* NaBa4O4F (space group I4/m), (110) surface: ML-r²SCAN ionisation energy 3.2 eV
* rhombohedral Hf2O(SO4)3 (space group R-3c, #167), (10-14)-oriented surface: ML-r²SCAN ionisation energy 7.7 eV
* monoclinic YTiNbO6 (space group Pm, #6), (001)-oriented surface: ML-r²SCAN ionisation energy 7.4 eV
* tetragonal NaReO2F4 (space group P-42_1m, #113), (001)-oriented surface: ML-r2SCAN+rVV10 ionisation energy 9.1 eV
* orthorhombic RbSr2YO5 (space group Immm, #71), (011)-oriented surface: ML-r²SCAN ionisation energy 3.0 eV
* monoclinic Zn2(WO4)(OH)2 (space group C2/c, #15), (010)-oriented surface: ML-r²SCAN ionisation energy 7.0 eV
* monoclinic Au2GeTe3 (space group Cc, #9), (010)-oriented surface: ML-r²SCAN ionisation energy 5.0 eV
* Ca5Ta4O15 (space group P-3m1), (10-12) surface: ML-r²SCAN ionisation energy 5.8 eV
* cubic Ti3Cd2Se6S2 (space group P2_13, #198), (100)-oriented surface: ML-r2SCAN+rVV10 ionisation energy 6.0 eV
* triclinic Sr8Zr7RuO24 (space group P-1, #2), (02-1)-oriented surface: ML-r²SCAN ionisation energy 3.6 eV
* triclinic Cd4AlPTe4 (space group P1, #1), (100)-oriented surface: ML-r2SCAN+rVV10 ionisation energy 5.5 eV
* orthorhombic BiSeCl (space group Pnma, #62), (011)-oriented surface: ML-r2SCAN+rVV10 ionisation energy 6.5 eV
* monoclinic Ba7Sn2Te3 (space group P2, #3), (001)-oriented surface: ML-r2SCAN+rVV10 ionisation energy 2.3 eV
* Cs2AgTe3 (space group C2/m), (001) surface: ML-r²SCAN ionisation energy 3.5 eV
* tetragonal KAu3GeS4 (space group P422, #89), (211)-oriented surface: ML-r2SCAN+rVV10 ionisation energy 5.4 eV
* monoclinic BaCu2Hg3Te3Se3 (space group P2_1/m, #11), (100)-oriented surface: ML-r²SCAN ionisation energy 4.9 eV
* monoclinic Bi4SnS7 (space group Cm, #8), (110)-oriented surface: ML-r2SCAN+rVV10 ionisation energy 5.3 eV
* monoclinic NiNb2O6 (space group C2/c, #15), (100)-oriented surface: ML-r²SCAN ionisation energy 7.7 eV
* rhombohedral CaAl2O4 (space group R-3, #148), (11-20)-oriented surface: ML-r²SCAN ionisation energy 5.4 eV
* monoclinic BiCdO2I (space group P2_1/m, #11), (21-3)-oriented surface: ML-r2SCAN+rVV10 ionisation energy 6.1 eV
* monoclinic BiIn7Te12 (space group C2/m, #12), (001)-oriented surface: ML-r2SCAN+D4 ionisation energy 5.4 eV
* tetragonal Cs2MgSnSe4 (space group I-42m, #121), (211)-oriented surface: ML-r2SCAN+rVV10 ionisation energy 4.7 eV
* orthorhombic BaNbAsO6 (space group Pmc2_1, #26), (110)-oriented surface: ML-r2SCAN+rVV10 ionisation energy 6.4 eV
* Gd6BeI12 (space group R-3), (11-23) surface: ML-r²SCAN ionisation energy 4.0 eV